Machine-learning estimates, not calculations

[estimated r2SCAN+rVV10] P4/mmm TiAl(101) on R-3m NaInSe2(11-20) (remark: this method failed a lab check: work of separation): ideal work of separation = 1.8 J m⁻²
[estimated r2SCAN+rVV10] tetragonal WSi2(110)/hexagonal CdSe(0001)A junction (remark: this method failed a lab check: work of separation): ideal work of separation = 1.52 J m⁻²
[estimated r2SCAN+rVV10] tetragonal Cu2HgGeS4(001)/kesterite Cu2ZnSnS4(100) junction: ideal work of separation = 0.57 J m⁻²
[estimated r2SCAN+rVV10] tetragonal Ti4O5(100)/hexagonal Cd(0001) junction: ideal work of separation = 1.22 J m⁻²
[estimated r2SCAN+rVV10] hexagonal Ho(0001)/tetragonal TiGa3(101) junction: ideal work of separation = 3.18 J m⁻²
[estimated r2SCAN+rVV10] cubic YB12(111)/cubic TbHg(111) junction: ideal work of separation = 3.89 J m⁻²
[estimated r2SCAN+rVV10] orthorhombic ScAlN2(010) [wurtzite (10-10)]/trigonal GaPO4(10-12) junction: ideal work of separation = 2.32 J m⁻²
[estimated r2SCAN+rVV10] cubic LuS(100)/trigonal CaI2(0001) junction (remark: this method failed a lab check: work of separation): ideal work of separation = 0.36 J m⁻²
[estimated r2SCAN+rVV10] perovskite GdScO3(001)/orthorhombic CaH2(011) junction: ideal work of separation = 1.77 J m⁻²
[estimated r2SCAN+rVV10] C2/m NbTe2(20-1) on I4/mmm WSi2(001): ideal work of separation = 1.01 J m⁻²
[estimated r2SCAN+rVV10] Fm-3m NbN(100) on P-3m1 CaMg2As2(0001) (remark: this method failed a lab check: work of separation): ideal work of separation = 1.04 J m⁻²
[estimated r2SCAN+rVV10] tetragonal Y2BiO2(101)/trigonal BaMg2Bi2(10-11) junction (remark: this method failed a lab check: work of separation): ideal work of separation = 0.76 J m⁻²
[estimated r2SCAN+rVV10] cubic ScPt(110)/rhombohedral Bi2Te2S(0001) junction (remark: this method failed a lab check: work of separation): ideal work of separation = 0.94 J m⁻²
[estimated r2SCAN+rVV10] fcc Cu(110)/orthorhombic BaMgF4(010) junction (remark: this method failed a lab check: work of separation): ideal work of separation = 0.48 J m⁻²
[estimated r2SCAN+rVV10] tetragonal Bi2O2Se(112)/tetragonal Ag2BaGeS4(100) junction: ideal work of separation = 0.41 J m⁻²
[estimated r2SCAN+rVV10] hexagonal BN(0001)/orthorhombic InVO4(010) junction: ideal work of separation = 0.34 J m⁻²
[estimated r2SCAN+rVV10] P-6m2 TaN(11-20) on R-3c TeO3(0001) (remark: this method failed a lab check: work of separation): ideal work of separation = 6.68 J m⁻²
[estimated r2SCAN+rVV10] tetragonal W5Si3(110)/orthorhombic P2O5(100) junction (remark: this method failed a lab check: work of separation): ideal work of separation = 0.71 J m⁻²
[estimated r2SCAN+rVV10] hexagonal Mg(10-10)/tetragonal AgAlSe2(103) junction (remark: this method failed a lab check: work of separation): ideal work of separation = 1.17 J m⁻²
[estimated r2SCAN+rVV10] tetragonal TaMoN(001)/hexagonal Pd2Ge(10-10) junction: ideal work of separation = 2.09 J m⁻²
[estimated r2SCAN+rVV10] hexagonal Ti2AlC(0001)/cubic CuBr(111)A junction (remark: this method failed a lab check: work of separation): ideal work of separation = 2.51 J m⁻²
[estimated r2SCAN+rVV10] P4132 Mo3Al2C(100) on Fm-3m K2PtCl6(100) (remark: this method failed a lab check: work of separation): ideal work of separation = 1.22 J m⁻²
[estimated r2SCAN+rVV10] Im-3m Na(111) on I41/amd LuPO4(100) (remark: this method failed a lab check: work of separation): ideal work of separation = 0.71 J m⁻²
[estimated r2SCAN+rVV10] cubic Ca(110)/orthorhombic YF3(010) junction (remark: this method failed a lab check: work of separation): ideal work of separation = 0.56 J m⁻²